BaSrSeS$_4$ (P2$_1$/m); ML-r2SCAN+rVV10; electron effective mass along c: 0.93 m_0
Cs4OBr2 (Pbam); ML-r2SCAN+rVV10; electron effective mass along c: 0.39 m_0
Y$_3$Ag$_3$HfTe$_8$ (R-3m); ML-r2SCAN+rVV10; electron effective mass along c: 0.92 m_0
Ca$_2$TeS (P6$_3$/mmc); ML-r2SCAN+rVV10; electron effective mass along c: 0.51 m_0
NaHfAgBr$_3$F$_3$ (C2/c); ML-r2SCAN+rVV10; electron effective mass along c: 0.92 m_0
Ni$_4$Nb$_2$O$_9$ (P-3c1); ML-r2SCAN+U; electron effective mass along c: 6.9 m_0
Na9TcAt2Br11 (P3221); ML-r2SCAN+rVV10; electron effective mass along c: 9.8 m_0
Ca3NbAs3O (Pnma); ML-DFT-r2SCAN; electron effective mass along c: 1.60 m_0
Nb$_3$Ru$_2$N$_5$O$_5$F$_{30}$ (P2$_1$/c); ML-r2SCAN+rVV10; electron effective mass along c: 28.3 m_0
CuPtCl$_6$ (P-31c); ML-r2SCAN+U+rVV10; electron effective mass along c: 14.4 m_0
Li$_5$AuO$_4$ (C2/m); ML-DFT-r2SCAN; electron effective mass along c: 1.33 m_0
Sr$_2$PI (R-3m); ML-r2SCAN+rVV10; electron effective mass along c: 0.44 m_0
ScTaCo$_2$As$_2$ (Pmn2$_1$); ML-DFT-r2SCAN; electron effective mass along c: 1.46 m_0
Cs$_2$Sn$_2$SbP (P3m1); ML-r2SCAN+rVV10; electron effective mass along c: 0.44 m_0
KICl4 (I4/mcm); ML-r2SCAN+rVV10; electron effective mass along c: 1.17 m_0
SrCd$_2$V$_2$O$_8$ (R-3); ML-DFT-r2SCAN; electron effective mass along c: 5.4 m_0
lithium carbonate (Li$_2$CO$_3$) (P6$_3$/mmc); ML-DFT-r2SCAN; electron effective mass along c: 1.24 m_0
Sr$_3$PtO$_4$ (I4/mmm); ML-DFT-r2SCAN; electron effective mass along c: 4.3 m_0
N$_2$H$_6$S$_2$ (Fdd2); ML-r2SCAN+rVV10; electron effective mass along c: 0.60 m_0
La$_4$NiO$_8$ (Cmmm); ML-r2SCAN+U; electron effective mass along c: 3.8 m_0
InCu$_2$Br$_3$ (Cmcm); ML-r2SCAN+rVV10; electron effective mass along c: 0.48 m_0
Nd$_4$CaO$_8$ (Cmmm); ML-r2SCAN+U; electron effective mass along c: 1.32 m_0
SrLu$_4$Si$_3$O$_{13}$ (P6$_3$); ML-DFT-r2SCAN; electron effective mass along c: 0.44 m_0